Surrogate-model predictions (not calculations).

ML-r²SCAN with HSE06 band edges gives O vacancy in Ba3P6O6N8 (space group P-3) (remark: further charges may be stable) a (+/0) CTL above the VBM of 1.00 eV.